Estimated by a model fitted to DFT

| compound | method | remark | work per unit area to separate the interface into two free surfaces [J m-2] |
|---|---|---|---|
| NbSb2(001) on top of Ca4Sb2O(001) | ML-predicted r2SCAN+rVV10 | this method failed a lab check: work of separation | 1.09 |